Neural-network predictions for known or invented materials.

CaSc2Te3 [P-3m1, no. 164], neutral Te vacancy (V_Te), under tellurium-rich conditions by ML-r2SCAN+rVV10 -> formation energy 3.92 eV
KUP2O7·2H2O [P21/c, no. 14], neutral O vacancy (V_O), under oxygen-rich conditions by ML-DFT (r2SCAN) -> formation energy 3.92 eV
MgIrGa4 [I4/mcm, no. 140], neutral Mg vacancy (V_Mg), under magnesium-rich conditions by ML-DFT (r2SCAN) -> formation energy 1.29 eV
Ge2Au9Ba3 [C222, no. 21], neutral Ba vacancy (V_Ba), under barium-rich conditions by ML-DFT (r2SCAN) -> formation energy 3.50 eV
Ag2MnCr2Se6 [C2/m, no. 12], neutral Mn vacancy (V_Mn), under manganese-rich conditions by ML-r2SCAN+rVV10 -> formation energy 3.51 eV
Y2Si(PO4)2(P2O7) [P21212, no. 18], neutral O vacancy (V_O), under oxygen-rich conditions by ML-r2SCAN+U -> formation energy 4.31 eV
NiSn2 [I4/mcm, no. 140], neutral Sn vacancy (V_Sn), under tin-rich conditions by ML-DFT (r2SCAN) -> formation energy 0.53 eV
BaHfV2O8 [P-3m1, no. 164], neutral O vacancy (Vac_O), under oxygen-rich conditions by ML-DFT (r2SCAN) -> formation energy 5.31 eV
U8Tc3Se4S [R-3m], neutral Tc vacancy, Tc-rich by ML-r2SCAN+rVV10 -> formation energy 1.59 eV
Ni3Ge [P63/mmc, no. 194], neutral Ge vacancy (V_Ge), under germanium-rich conditions by ML-DFT (r2SCAN) -> formation energy 2.46 eV
GdScTi [I4/mmm, no. 139], neutral Gd vacancy (V_Gd), under gadolinium-rich conditions by ML-DFT (r2SCAN) -> formation energy 2.13 eV
Pd3Si2 [P-3m1, no. 164], neutral Pd vacancy (V_Pd), under palladium-rich conditions by ML-DFT (r2SCAN) -> formation energy 1.55 eV
BaAsO3 [P21/c], neutral O vacancy, O-rich by ML-DFT (r2SCAN) -> formation energy 2.53 eV
olivine lithium zinc bromide, neutral Zn vacancy (V_Zn), under zinc-rich conditions by ML-DFT (r2SCAN) -> formation energy 4.41 eV
In3Co2Ir [P4/mmm, no. 123], neutral Co vacancy (V_Co), under cobalt-rich conditions by ML-DFT (r2SCAN) -> formation energy -0.19 eV
La2Bi4O9 [P-3m1, no. 164], neutral O vacancy (V_O), under oxygen-rich conditions by ML-DFT (r2SCAN) -> formation energy 3.07 eV
Zr3MgN [Cmcm, no. 63], neutral N vacancy (V_N), under nitrogen-rich conditions by ML-DFT (r2SCAN) -> formation energy 4.65 eV
Be2CrWCl6 [Fm-3m, no. 225], neutral Cl vacancy (V_Cl), under chlorine-rich conditions by ML-DFT (r2SCAN) -> formation energy 3.66 eV
RbTaW2Se6 [P63/mcm, no. 193], neutral Ta vacancy (V_Ta), under tantalum-rich conditions by ML-DFT (r2SCAN) -> formation energy 4.84 eV
Nowotny–Juza LiMgAs, neutral As vacancy (V_As), under arsenic-rich conditions by ML-r2SCAN+rVV10 -> formation energy 4.50 eV
AgIn3Se5 [P1, no. 1], neutral Ag vacancy (V_Ag), under silver-rich conditions by ML-r2SCAN+rVV10 -> formation energy 1.00 eV
Mg2NbN3 [P-3m1], neutral N vacancy, N-rich by ML-DFT (r2SCAN) -> formation energy 2.82 eV
CsLa5Ge2Te4 [P21/m, no. 11], neutral La vacancy (V_La), under lanthanum-rich conditions by ML-DFT (r2SCAN) -> formation energy 4.31 eV
K2Na4AlO3 [P-1, no. 2], neutral O vacancy (V_O), under oxygen-rich conditions by ML-DFT (r2SCAN) -> formation energy 5.50 eV